Surrogate-model predictions

Compound	Space group	Case	Method	Remark	Result
wurtzite gallium mononitride	-	O–Cd complex (O_i–Cd_Ga)	estimated HSE06	-	complex binding energy for Cd_Ga^{-1} + O_i^{0} -> (Cd_Ga–O_i)^{-1} (positive means attraction) 0.01 eV
monoclinic HfZrO4 (hafnium zirconate)	Pc, No. 7	Y–Sc complex (Y_Zr–Sc_Hf), an ordered alloy	ML-HSE06	-	complex binding energy for Sc_Hf^{+1} + Y_Zr^{0} -> (Sc_Hf–Y_Zr)^{+1} (positive means attraction) 0.93 eV
SiO2	P3221	C migration by the vacancy mechanism, α-quartz, on O's site, paired with a vacancy of O, charge +2	surrogate r²SCAN	-	migration barrier 3.75 eV
diamond cubic elemental silicon	Fd-3m, No. 227	complex of interstitial vanadium and Ag at a substitutional site	ML-estimated HSE06	shallow levels aren't counted	(−1/0) acceptor level above the valence band 0.92 eV
beta-gallium sesquioxide	-	Na–Ti complex (Na_i–Ti_Ga)	estimated HSE06	shallow levels aren't counted	(+1/+2) double donor level above the valence band 3.13 eV
tetragonal germanium(IV) oxide	-	vacancy–W complex (V_Ge–W_Ge)	estimated HSE06	-	complex binding energy for neutral pair from neutral constituents (positive means attraction) 5.32 eV
rutile titanium(IV) oxide	-	Re–Re complex (Re_Ti–Re_Ti)	ML-estimated HSE06	-	complex binding energy for E_F = E_v + E_g/2 (positive means attraction) -0.36 eV
alpha-Al2O3	R-3c	vacancy of O next to interstitial Co	surrogate HSE06	shallow levels aren't counted	(+1/+2) double donor level above the valence band 3.72 eV
4H-SiC	P63mc	Zn on C's site next to interstitial F	ML-estimated HSE06	shallow levels aren't counted	(−1/+1) transition level below the conduction band 1.88 eV
ZnTe	F-43m	C migration by the interstitial mechanism, zinc-blende, charge -2	ML-predicted r²SCAN	-	migration barrier 0.83 eV
wurtzite AlN	P63mc	Te on N's site next to Zn on Al's site	ML-estimated HSE06	shallow levels aren't counted	(+2/+4) transition level above the valence band 0.27 eV
hexagonal La2O3	P-3m1	Nb on La's site next to Zn on La's site	ML-predicted HSE06	-	complex binding energy for neutral pair from neutral constituents (positive means attraction) 3.46 eV
ferroelectric orthorhombic hafnium(IV) oxide	-	vacancy–O complex (V_O–O_Hf)	ML-HSE06	-	complex binding energy for O_Hf^{-3} + V_O^{0} -> (O_Hf–V_O)^{-3} (positive means attraction) 2.27 eV
zinc-blende GaAs	F-43m	Re on Ga's site next to interstitial N	surrogate HSE06	-	complex binding energy for Re_Ga^{0} + N_i^{0} -> (Re_Ga–N_i)^{0} (positive means attraction) 0.98 eV
2H-tungsten(IV) sulfide	P63/mmc, No. 194	Se–Ag complex (Se_S–Ag_W)	estimated HSE06	-	complex binding energy for Ag_W^{0} + Se_S^{0} -> (Ag_W–Se_S)^{0} (positive means attraction) 0.08 eV
C	Fd-3m	Sn on C's site next to interstitial vanadium (V, which isn't a vacancy)	estimated HSE06	shallow levels aren't counted	(0/+1) donor level above the valence band 3.35 eV
zinc-blende CdTe	F-43m	Be on Cd's site next to W on Cd's site	ML-estimated HSE06	shallow levels aren't counted	(+1/+2) double donor level above the valence band 0.67 eV
baddeleyite (zirconium(IV) oxide)	-	Na–Hf complex (Na_Zr–Hf_Zr)	ML-predicted HSE06	shallow levels aren't counted	(−3/−1) transition level above the valence band 1.63 eV
monoclinic InGaZnO4 (indium gallium zinc oxide)	P2/m, No. 10	Re–N complex (Re_Zn–N_O), an ordered alloy	ML-predicted HSE06	shallow levels aren't counted	(+1/+2) double donor level above the valence band 2.15 eV
rutile tin(IV) oxide	P42/mnm, No. 136	H–Ca complex (H_i–Ca_Sn)	ML-estimated HSE06	shallow levels aren't counted	(−1/0) acceptor level above the valence band 0.88 eV
bixbyite In2O3	Ia-3	N on O's site next to Na on In's site	ML-HSE06	-	complex binding energy for n-type limit, E_F = E_c (positive means attraction) -0.54 eV
bulk 2H-moly disulfide	-	P_i migration, charge state +3	surrogate r²SCAN	-	migration barrier 1.42 eV
2H-tungsten(IV) selenide	-	Nb–Br complex (Nb_W–Br_Se)	ML-estimated HSE06	-	complex binding energy for Br_Se^{+1} + Nb_W^{-1} -> (Br_Se–Nb_W)^{0} (positive means attraction) 0.58 eV
ZB indium monophosphide	-	Fe–Ta complex (Fe_i–Ta_In)	ML-predicted HSE06	-	complex binding energy for Ta_In^{+1} + Fe_i^{0} -> (Ta_In–Fe_i)^{+1} (positive means attraction) 0.32 eV
zincblende SiGe	-	Cu–N complex (Cu_i–N_Si), an ordered alloy	ML-HSE06	-	complex binding energy for neutral pair from neutral constituents (positive means attraction) 1.6 eV
cubic Y2O3	Ia-3	Cl on O's site next to Hf on Y's site	ML-HSE06	-	complex binding energy for Cl_O^{0} + Hf_Y^{+1} -> (Cl_O–Hf_Y)^{+1} (positive means attraction) 0.41 eV
zincblende gallium monophosphide	F-43m, No. 216	Zr–Se complex (Zr_Ga–Se_P)	ML-estimated HSE06	-	complex binding energy for neutral pair from neutral constituents (positive means attraction) 0.93 eV